Estimates, from a fitted model

Columns: ML-estimated coefficient of thermal expansion [ppm/K]; ML-estimated thermal conductivity k [W/mK]; ML-estimated Debye temperature Θ_D [kelvins]
TaN3: 6.5 17 442
Bi2NiCl12: 27.2 0.74 151
Zr3SnS8: 11.6 3.7 264
K2BaW2O8: 21.0 1.5 245
As5Ce3O12: 11.6 2.3 320
P-1 Li2NiH4(SeO5)2: 20.4 1.9 419
RbGdBeTe3: 21.3 1.0 163
Yb2Al4Se7S2: 10.6 1.5 226
RbBaI3: 37.2 0.59 110
Al4CoSb2O10: 6.1 3.0 472
CeNi2Zn11: 17.0 26 322
Hf0.94Zr0.06C: 7.2 33 568
YbAl4: 16.5 28 349
TaFe1.52V0.48: 8.7 9 371
BiBTe3: 16.0 0.9 148
KSn2BiO6: 8.7 2.8 449
Gd2Al: 13.9 6.3 225
Rh0.86Ir0.14: 8.1 140 474
Ni0.6Zn0.4O: 11.7 10 544
Ga5H8C3: 21.8 5.8 313
Se6OP: 23.1 1.2 160
Fm-3m Sn0.15Pb0.85: 27.5 23 105
K0.9Cu0.1: 52.0 55 110
Mo0.71V0.29: 6.3 120 448